These calculated values have been blurred a little, so none is exact

Diffusing Li interstitials in charge state +1 in ZnTe (zinc-blende) was studied in approximate HSE06, where its migration barrier (in all three dimensions) equals 0.24 eV.
Within approximate r2SCAN, the 0 state of Si(i) in α-Al2O3 is found to have a rate-limiting migration barrier (within the (0 0 1) plane) of 2.08 eV.
The +2 state of mobile interstitial W in BN (hexagonal, unpaired electrons: 2) was studied in approximate r2SCAN, where its diffusion barrier (within the (0 0 1) plane) equals 2.14 eV.
Diffusing Br interstitials in charge state +1 in BeO in P63mc (wurtzite) was studied in approximate r2SCAN, where its energy barrier for diffusion (excluding formation) (within the (0 0 1) plane) equals 2.16 eV.
Within approximate r2SCAN, Sn substituting Zn and migrating via a Zn vacancy carrying total charge 0 in ZnS (zinc-blende) is found to have a rate-limiting migration barrier (in all three dimensions) of 0.95 eV.
Interstitial Sn atoms with charge +2 in CaF2 (fluorite-type) was studied in approximate r2SCAN (remark: r2SCAN's barrier changed by -0.37 eV from the smaller supercell to the larger, so it may not be converged in the cell's size), where its activation energy for migration (in all three dimensions) equals 2.66 eV.
Within approximate r2SCAN, the -2 state of C_int in zinc-blende AlAs is found to have a kinetic barrier to long-range diffusion (in all three dimensions) of 0.59 eV.
Vacancy-mediated Sn_Ti (V_Ti partner) [-4] in TiO2 (rutile) was studied in approximate r2SCAN, where its migration enthalpy (along [0 0 1]) equals 2.37 eV.